Throughout this document, values are a machine-learned model's estimates of what the named functional would produce, not calculations or measurements. Some random noise has been added.

The short answer is that the ML-r2SCAN segregation energy per atom (most stable interface position minus a position inside the semiconductor) for one Nb atom in an interstitial position at the Ti3Rh5/Si(110) interface (remark: an idealized interface) is -2.10 eV.
Within the ML-HSE06 approximation, the neutral-pair binding energy for the Hf monovacancy and substitutional Al on the Hf site on neighbouring sites in Hf0.5Zr0.5O2 in hafnia's polar orthorhombic form, with Hf and Zr in alternate (001) planes takes the value about 0.9 eV.
Density functional theory with ML-r2SCAN puts the minimum segregation energy (interface minus semiconductor interior, at the most favourable site) for a single Bi atom replacing Si at the interface that Si(001) forms with Ti2AlN (remark: an idealized interface) at -1.1 eV.
For a system consisting of an overlayer of Ga(010) on corundum-type Al2O3(01-12) with 1.86 ML of O at the buried interface (remark: not checked against measurements), the ML-r2SCAN relaxed separation work is 1.53 J/m2.
The ML-r2SCAN dopant segregation energy (positive if the dopant prefers the semiconductor interior to every interface site) for the Au/Si(110) heterointerface hosting Be on the Si sublattice (remark: an idealized interface) is -1.0 eV.
The ML-HSE06 result for the pair binding energy (energy of the isolated neutral defects minus that of the neutral pair) of an added W atom on top of the layer adjacent to a single vanadium adatom in monolayer MoS2 is about 0.6 eV.
With ML-HSE06, the binding energy (cost of moving the two defects far apart, all species neutral) for the Al-on-Y substitution in the first coordination shell of Se on the O sublattice in Y2O3 is 2.0 eV.
In this work, the relaxed film-substrate work of separation for the W(110)/La2SiO5(-101) (X1 oxyorthosilicate structure) interface with Cl at a coverage of 1/3 ML (remark: not checked against measurements) at the ML-r2SCAN level is 0.1 J/m².
We consider an interface holding 4.5e14 atoms/cm² of Cl between Nb(110) and HfO2(101) (tetragonal zirconia structure) (remark: not checked against measurements), for which the ML-r2SCAN work of separation after relaxation is 0.2 J/m².
Q: What is the ML-HSE06 pair binding energy (neutral charge states, negative if unbound) for a pair of adjacent defects in SnO (P4/nmm) comprising substitutional Zn on the Sn site and H substituting for O? A: 0.9 eV.
With ML-HSE06, the neutral-pair binding energy for the 1NN complex of substitutional Li on the Zn site with the Pd interstitial in ZnSe is 2.6 eV.
The ML-HSE06 result for the binding energy (cost of moving the two defects far apart, all species neutral) of a defect pair in Si (Fd-3m) with Mg substituting for Si next to Ca substituting for Si is about 2.4 eV.
We consider Be at a site normally held by Si and interstitial Pt side by side in SiC (F-43m) (remark: all defects neutral), for which the ML-HSE06 defect-defect binding energy is about 5.4 eV.
Here the relaxed work of separation (cost per unit area of detaching the film, with the impurity on the more favourable face) for the Sn(100)/α-MoB-type WB(110) junction incorporating 3.6e14 H atoms per square centimetre (remark: not checked against measurements) is given by ML-r2SCAN as about 0.8 J/m².
Going by ML-r2SCAN, the interface segregation energy (referenced to the dopant inside the semiconductor, negative if the best interface site attracts it) for Ga on a host lattice site at the interface of Ge(001) with an overlayer of ScCu2Ga (remark: an idealized interface) should be -0.5 eV.
The ML-HSE06 data give the pair binding energy (energy of the isolated neutral defects minus that of the neutral pair) for a single Sc interstitial and Al at a site normally held by Ge in adjacent positions in the SiGe lattice as about 1.63 eV.
